Machine-learning estimates for real and hypothetical materials:

According to ML-r²SCAN, the (001) facet of Sb2Zn [I4/mmm, No. 139] has an E_ad of O using r²SCAN of 0.79 eV.
According to ML-r²SCAN, the (10-11) facet of In18Mo2TeO36 [P-3, No. 147] has an ionisation energy of 6.74 eV.
At the ML-r2SCAN with HSE06 band edges level, V_{Cr} in La2Cr3O12 [Fddd, No. 70] (growth conditions giving the lowest defect formation energy) (remark: further charges may be stable) shows a ΔH_f (E_F = E_VBM + E_g/2) of 5.36 eV.
At the ML-r²SCAN level, La2Zr4O11 [C2/c] (at 300 K) shows an isotopically pure lattice thermal conductivity of 4.0 W/mK.
At the ML-r²SCAN level, ZrMgIrPt [F-43m] shows an E_form of -0.90 eV atom⁻¹.
According to ML-r2SCAN+rVV10, the (211) facet of CoZn3 [Pm-3m, No. 221] has an electron work function of 4.46 eV.
At the ML-r2SCAN+rVV10 level, amorphous silicon aluminum lanthanum oxynitride (Si0.45Al0.41La0.14O1.526N0.133) (remark: a learned potential made the glass) shows a ρ of 3.35 g/cc.
According to ML-r2SCAN+rVV10 with HSE06 band edges, SiC (110) (F-43m) covered by Ar (111) has a ΔE_v (Ar relative to SiC) of -4.75 eV.
At the ML-r2SCAN+rVV10 with HSE06 band edges level, Ti (10-11) on Cu2CdGeSe4 (001) (remark: this method failed a lab check) shows an n-type SBH of 0.39 eV.
At the ML-r2SCAN with HSE06 band edges level, V on 4H-SiC(000-1) (remark: this method failed a lab check) shows an n-type SBH of 1.04 eV.
According to ML-HSE06, As_{Te} in indium(II) telluride [R-3m, No. 166] (remark: further charges may be stable) has a (0/-1) level relative to the valence band maximum of 0.02 eV.
According to ML-HSE06, BaH6Cl2 [C2/m] has a predicted band gap E_g of 6.49 eV.
According to ML-HSEsol, Ca3SiP4 [Pnma] has a low-frequency dielectric constant of 15.7.
At the ML-r2SCAN, quasi-harmonic to first order level, FeIrPdAu [I4/mmm, No. 139] shows a r²SCAN orientation-averaged coefficient of linear thermal expansion at 300 K of 11.4 ppm/°C.
At the ML-r²SCAN level, the (100) facet of Re3Be [Cm, No. 8] shows an electron work function of 4.84 eV.
At the ML-r2SCAN+rVV10 with HSE06 band edges level, CuPd (110)/MgGa2O4 (001) (spinel type) shows an n-type SBH of 1.87 eV.
According to ML-r²SCAN, amorphous gallium oxynitride (GaO1.245N0.17) (remark: a learned potential made the glass) has a ΔE_f of -2.04 eV atom⁻¹.
According to ML-r2SCAN+rVV10, ThS2 (011)/hexagonal MoTe2 (0001) (remark: this method failed a lab check) has an ideal work of separation (W_sep) of 0.29 J m-2.
According to ML-HSE06, (O2)PdF5 [P1, No. 1] has an ε_inf of 4.36.
According to ML-r2SCAN+rVV10, amorphous Zr0.53Y0.28La0.19O1.77 (remark: a learned potential made the glass) has a ρ of 5.57 g/cc.
At the ML-r2SCAN with HSE06's shift level, amorphous Ge0.66In0.34O1.83 (remark: a learned potential made the glass; this method failed a lab check) shows a predicted E_g (Tauc) of 3.23 eV.
At the ML-DD-RSH-CAM level, C_{P} in SrP3 [C2/m, No. 12] (remark: further charges may be stable) shows a (0/-1) level relative to the valence band maximum of 0.49 eV.
According to ML-r²SCAN, Sc2Se6N [I4/m, No. 87] has a B_0 of 42.4 GPa.
According to ML-HSE06, Rh3VSe3 [P63/m] has a predicted band gap E_g of 0.00 eV.